Estimates, from a fitted model

AlCr5S8 -> ML-estimated thermal conductivity: 0.0177 W/(cm K)
Mg2Ge0.52Si0.48 (Fm-3m) -> ML-estimated thermal conductivity: 0.0486 W/(cm K)
CuYOCl2 -> ML-estimated thermal conductivity: 0.00244 W/(cm K)
SiRuO4 -> ML-estimated thermal conductivity: 0.235 W/(cm K)
Sn0.9In0.1Se -> ML-estimated thermal conductivity: 0.0074 W/(cm K)
Sr4Se13As6 -> ML-estimated thermal conductivity: 0.0067 W/(cm K)
DyCFeO5 -> ML-estimated thermal conductivity: 0.0498 W/(cm K)